Estimated by a model fitted to DFT

| Formula | Symmetry | Case | Method | Remark | Result |
|---|---|---|---|---|---|
| α-quartz SiO2 | - | nearest-neighbor pair of a F interstitial and a vacancy on the O site | ML-HSE06 | shallow levels aren't counted | transition level above valence band (+1/-1) 4.61 eV |
| theta-Al2O3 | - | La on Al's site next to Mg on Al's site | ML-HSE06 | shallow levels aren't counted | +1/0 charge-state transition energy above the VBM 0.56 eV |
| β-Ga2O3 | - | single S atom replacing O and a single K interstitial side by side | ML-HSE06 | shallow levels aren't counted | ε(+5/+3) referenced to the valence band edge 0.87 eV |
| monoclinic HfO2 | P21/c | W-on-Hf substitution adjacent to W substituting for Hf | ML-predicted HSE06 | shallow levels aren't counted | +2/+1 ionization level above the VBM 3.28 eV |
| wurtzite AlN | - | sodium replacing an aluminum atom beside arsenic on the aluminum site | ML-predicted HSE06 | shallow levels aren't counted | ε(+1/0) − E_V 0.88 eV |
| HfZrO4 | Pc | one Sc atom in place of a host Hf atom with one S atom in place of a host O atom as its nearest neighbour, an ordered alloy | estimated HSE06 | shallow levels aren't counted | +1/-1 level, VBM-referenced 2.37 eV |
| baddeleyite (ZrO2) | - | complex of nitrogen on the oxygen site and a W_Zr substitution | ML-estimated HSE06 | shallow levels aren't counted | thermodynamic +7/+6 level above the valence band 0.54 eV |
| bixbyite In2O3 | - | complex of C substituting for O and a K atom at an interstitial site | estimated HSE06 | shallow levels aren't counted | transition level above valence band (+3/+2) 2.31 eV |
| wurtzite GaN | - | nearest-neighbor pair of substitutional Y on the Ga sublattice and Ca replacing a Ga atom | ML-estimated HSE06 | shallow levels aren't counted | transition level above valence band (+1/0) 0.11 eV |
| cubic Y2O3 | Ia-3 | Be substituting for Y paired with a vacant Y site | surrogate HSE06 | shallow levels aren't counted | transition level above valence band (0/-1) 1.68 eV |
| rutile SnO2 | P42/mnm | Hf at a site normally held by Sn as a nearest neighbour of the Mg_Sn substitutional defect | ML-HSE06 | shallow levels aren't counted | 0/-1 level relative to the VBM 1.02 eV |
| zinc-blende GaAs | - | Ta-on-Ga substitution directly beside the In-on-Ga substitution | estimated HSE06 | shallow levels aren't counted | (+1/0) level measured from the valence band maximum 0.94 eV |
| 3C-SiC | - | single C vacancy as a nearest neighbour of a single Cl atom replacing C | ML-HSE06 | shallow levels aren't counted | thermodynamic charge transition level (+5/+4) from the valence band 0.19 eV |